Estimates for ideal, clean interfaces

formula	theory	remark	result
Ti5Se4(110) [I4/m]/MoGe2(100) [Pnma] interface	ML-r2SCAN+rVV10	-	interface separation energy 1.21 J m⁻²
Fd-3m LuRh2(100) on P63/mmc C(0001)	ML-r2SCAN+rVV10	-	interface separation energy 0.89 J m⁻²
film of RuAl(110) on ZrSi(210)	ML-r2SCAN+rVV10	this method has passed no lab check, and failed one on pairs that react	work of interfacial separation per unit area 3.67 J m⁻²
film of Co(0001) on MoC(10−10)	ML-r2SCAN+rVV10	this method has passed no lab check, and failed one on pairs that react	work of interfacial separation per unit area 4.73 J m⁻²
K(110) [Im-3m]/RbLuO2(0001) [R-3m] interface	ML-r2SCAN+rVV10	this method failed a lab check: work of separation	interface separation energy 0.11 J m⁻²
Pm-3m Ni3Si(100) on Pm-3m YZn(100)	ML-r2SCAN+rVV10	-	interface separation energy 4.36 J m⁻²
NbFeSb(110) [F-43m]/CdS(11-20) [P63mc] interface	ML-r2SCAN+rVV10	-	interface separation energy 1.48 J m⁻²
Hf5Te4(110) [I4/m]/Pd2B(101) [Pnnm] interface	ML-r2SCAN+rVV10	-	interface separation energy 1.89 J m⁻²
LaPb3(110) [Pm-3m]/Zn2PN3(100) [Cmc21] interface	ML-r2SCAN+rVV10	this method failed a lab check: work of separation	interface separation energy 1.1 J m⁻²
I4/mcm Co2B(101) on I4/mcm Mo5Si3(110)	ML-r2SCAN+rVV10	-	interface separation energy 4.77 J m⁻²
La(100) [Fm-3m]/TaIr3(100) [Pm-3m] interface	ML-r2SCAN+rVV10	-	interface separation energy 4.26 J m⁻²
Pt2Ge3(100) [Pnma]/TiTe2(0001) [P-3m1] interface	ML-r2SCAN+rVV10	-	interface separation energy 1.06 J m⁻²
TaN(100) [Fm-3m]/ThGe(100) [Fm-3m] interface	ML-r2SCAN+rVV10	-	interface separation energy 2.16 J m⁻²
Cu6Sn5(110) [C2/c]/Bi(01-15) [R-3m] interface	ML-r2SCAN+rVV10	-	interface separation energy 0.94 J m⁻²
film of Li(110) on Si-ended V3Si(111)	ML-r2SCAN+rVV10	this method has passed no lab check, and failed one on pairs that react	work of interfacial separation per unit area 2.1 J m⁻²
C2/m Nb2Se(001) on Imm2 Cu2GeTe3(010)	ML-r2SCAN+rVV10	-	interface separation energy 0.65 J m⁻²
PdCoO2(01-12) [R-3m]/Mo3B2(201) [P4/mbm] interface	ML-r2SCAN+rVV10	-	interface separation energy 3.17 J m⁻²
V2GaC(10-10) [P63/mmc]/PdTe(10-10) [P63/mmc] interface	ML-r2SCAN+rVV10	-	interface separation energy 1.23 J m⁻²
Pd(100) [Fm-3m]/Mo3Si(100) [Pm-3n] interface	ML-r2SCAN+rVV10	-	interface separation energy 4.47 J m⁻²
Co(0001) on RuB2(110) (ruthenium diboride structure)	ML-r2SCAN+rVV10	this method has passed no lab check, and failed one on pairs that react	work of interfacial separation per unit area 4.06 J m⁻²
P-3m1 Ta2C(0001) on Pm-3m TiRe(110)	ML-r2SCAN+rVV10	-	interface separation energy 6.01 J m⁻²
ZrIr3(100) [Pm-3m]/Cr3Si(100) [Pm-3n] interface	ML-r2SCAN+rVV10	-	interface separation energy 5.31 J m⁻²
P21/c MoO2(10-1) on R-3 ZnSnF6(01-12)	ML-r2SCAN+rVV10	this method failed a lab check: work of separation	interface separation energy 1.31 J m⁻²
Fd-3m Ca2Nb2O7(110) on P2/c InNbO4(110)	ML-r2SCAN+rVV10	-	interface separation energy 1.23 J m⁻²
Pm-3m LuMg(100) on Fd-3m Gd2Ti2O7(100)	ML-r2SCAN+rVV10	this method failed a lab check: work of separation	interface separation energy 2.53 J m⁻²
Zr2Se(100) [Pnnm]/VNi3(101) [I4/mmm] interface	ML-r2SCAN+rVV10	-	interface separation energy 3.29 J m⁻²
TiSi2(010) [Fddd]/YH2(111) [Fm-3m] interface	ML-r2SCAN+rVV10	-	interface separation energy 1.83 J m⁻²
Ti3AlC2(0001) [P63/mmc]/LuIr2(111) [Fd-3m] interface	ML-r2SCAN+rVV10	-	interface separation energy 5.63 J m⁻²
SrCeN2(10-14) [R-3m]/Y2Ti2O7(100) [Fd-3m] interface	ML-r2SCAN+rVV10	-	interface separation energy 1.28 J m⁻²
film of CuZn(110) on rutile-type TiO2(101)	ML-r2SCAN+rVV10	this method failed a lab check: a work of adhesion's change between two substrates	work of interfacial separation per unit area 0.94 J m⁻²
WSi2(110) [I4/mmm]/AgScSe2(10-10) [P-3m1] interface	ML-r2SCAN+rVV10	this method failed a lab check: work of separation	interface separation energy 1.57 J m⁻²
Pnma GdScO3(001) on Fm-3m Li2S(110)	ML-r2SCAN+rVV10	-	interface separation energy 1.34 J m⁻²